# Machine-learning estimates for known or invented materials

ML-r²SCAN predicts that barium hexahydroxocuprate(II) (P2_1/c) has a mh of 20.2 m₀.